Values estimated by a neural network for possibly hypothetical materials (not simulated directly)

At the ML-RPBE level, Zr₂YbSbSe₆ (112̄0) (space group P3m1) shows a ΔE_CO* (RPBE) of -0.81 eV. At the ML model of the study of adsorption in HSE06 (starting from r2SCAN's structures) level, VTa₄Se₈ (0001) (space group P6₃/mmc) shows an E_ads of HCOO (HSE06) of -2.67 eV. At the ML-RPBE level, Sn₄Cu₉Al₂Ti₃Zr (001) (space group I4/mcm) shows a H adsorption energy (RPBE) of -0.07 eV. According to ML-RPBE, Mo₆ZnS₈ (100) (space group P1) has an O adsorption energy (RPBE) of 0.54 eV. At the ML model of the study of adsorption in HSE06 (starting from r2SCAN's structures) level, a (011̄2)-oriented surface of AlPO₄ (aluminum phosphate) (space group P3₁21) shows a HSE06 adsorption energy of H of 0.59 eV. At the ML-BEEF-vdW, on RPBE's structures level, the (33-1) surface of Li2SnSi (space group Cc) shows an adsorption energy ΔE_H calculated with the BEEF-vdW functional of -0.22 eV. At the ML-RPBE level, the (110) surface of ZrWO5 (space group Pbcm) shows a H adsorption energy (RPBE) of 0.66 eV. According to an ML model of the study of adsorption in HSE06 (starting from r2SCAN's structures), VPdYO₆ (310) (space group Pna2₁) has an E_ads of NH₃ (HSE06) of -1.95 eV.